| Formula | Space group | Method | Vibrational free energy (200 K) [meV/atom] |
|---|---|---|---|
| ScAgTe2 | P-421m | ML-r²SCAN+rVV10 | -15.9 |
| S<sub>8</sub>Sb<sub>3</sub>Ta | #8 | ML-r²SCAN+rVV10 | 12.2 |
| La<sub>6</sub>MoO<sub>12</sub> | #148 | ML-r2SCAN | 38.4 |
| O<sub>3</sub>PdZn | #2 | ML-r²SCAN+U | 58.6 |